Estimated by a model fitted to DFT

CsCl-type ErMg(100) with a tetragonal MnGa(001) overlayer was studied in estimated r²SCAN+rVV10, where its separation work equals 2.7 J/m2.
Within estimated r²SCAN+rVV10, trigonal Ta2C(01-11) with a fcc Cu(110) overlayer is found to have a separation work of 3.28 J/m2.
tetragonal ZrH2(101) with a hexagonal ZrB2(11-20) overlayer was studied in estimated r²SCAN+rVV10, where its separation work equals 3.64 J/m2.
Within estimated r²SCAN+rVV10, cubic Ba2MgWO6(110) with a cubic HfRu(110) overlayer (remark: this method failed a lab check: work of separation) is found to have a separation work of 2.01 J/m2.
cubic PdCu3(111) with a tetragonal Ta2Si(112) overlayer was studied in estimated r²SCAN+rVV10, where its separation work equals 3.9 J/m2.
matlockite-type PbBrF(001) with a tetragonal PdS(001) overlayer was studied in estimated r²SCAN+rVV10, where its separation work equals 0.33 J/m2.
Within estimated r²SCAN+rVV10, monoclinic BiSe2(100) with a tetragonal SrNb4O6(001) overlayer (remark: this method failed a lab check: work of separation) is found to have a separation work of 1.41 J/m2.
Within estimated r²SCAN+rVV10, L12 TmIn3(110) with a tetragonal V3B2(100) overlayer is found to have a separation work of 3.14 J/m2.
tetragonal InPS4(100) with a β-Co(111) overlayer was studied in estimated r²SCAN+rVV10 (remark: this method failed a lab check: work of separation), where its separation work equals 1.76 J/m2.
Within estimated r²SCAN+rVV10, trigonal La2O3(0001) with an orthorhombic La3TaO7(110) overlayer is found to have a separation work of 1.04 J/m2.
tetragonal HfH2(112) with an orthorhombic Nb2B3(010) overlayer was studied in estimated r²SCAN+rVV10, where its separation work equals 3.8 J/m2.
cubic Laves phase NdMg2(100) with a cubic TiC(100) overlayer was studied in estimated r²SCAN+rVV10, where its separation work equals 2.17 J/m2.
Within estimated r²SCAN+rVV10, ζ-Fe2N-type W2C(101) with a tetragonal Co2B(110) overlayer is found to have a separation work of 5.12 J/m2.
trigonal ZrS2(0001) with a hexagonal Ti2AlC(0001) overlayer was studied in estimated r²SCAN+rVV10 (remark: this method failed a lab check: work of separation), where its separation work equals 2.76 J/m2.
rhombohedral MgPdF6(0001) with a rhombohedral RbTbSe2(10-14) overlayer was studied in estimated r²SCAN+rVV10, where its separation work equals 1.26 J/m2.
face-centered cubic Ag(110) with a tetragonal Mo2N(101) overlayer was studied in estimated r²SCAN+rVV10, where its separation work equals 2.8 J/m2.